Estimates, from a fitted model

# ML-estimated band gap E_g [eV]; ML-estimated formation enthalpy [eV/atom]
Gd0.4Y0.6CuNO 1.6, -1.77
Ca1.9Sr0.1P2ZnO8 6.3, -2.95
Cs3Ta3HgAu6O19 2.4, -1.38
K2Ta0.8V0.2CuSe4 1.9, -1.00
La4Si3Te6O6 2.0, -2.28
EuCdSi0.4Ge0.6Se4 2.2, -1.10
InP0.7As0.3S2 2.1, -0.50
BiAsS4 1.5, -0.21
Nd4Ti(SO)4 1.2, -3.02
KSr2Nb3O10 3.4, -3.05
orthorhombic GdYS3 (#62) 2.2, -2.35
Ca0.85B0.15TiO3 3.4, -3.40
cubic Ir(WO4)2 (#198) 1.6, -1.75
GaGeSb0.08As0.92Se 1.2, -0.40
Cu1.96Ni0.04O 2.3, -0.60
Ag2TiCu2S4 1.6, -0.63
Zn1.77Cd1.23P2 1.0, -0.29
cubic Gd2Tc2O7 (#227) 1.3, -2.72
ZnS0.19O0.81 2.9, -1.65
Ni0.97Al0.03O 3.8, -1.31
CsSb4AsSe3S5 1.5, -0.41
BAsSe 1.5, -0.19
CuGaS0.25Se1.75 1.7, -0.59
CsBaAs0.8Sb0.2S4 2.8, -1.24